Estimates, from a fitted model

Columns: ML-estimated bulk modulus [GPa]; ML-estimated Debye temperature θ_D [K]
CaP2 = 50, 401
Ru4LaGa12 = 110, 333
Hf1.47Ti0.53O4 = 180, 476
PRu3 = 270, 336
CoSc2O4 (Fd-3m, cubic) = 180, 599
PtF = 80, 191
NiH6O4 = 46, 505
In3B4 = 100, 351
HgTbI4 = 15, 102
Nb0.1W0.9 = 300, 370
NdMnAsO0.88F0.12 = 75, 285
InS2 = 52, 248
Ti3Si0.6Ge0.4C2 = 170, 740
Ni4PrP12 = 140, 529
CrYSb4 = 71, 248
PSbSe2O8 = 37, 311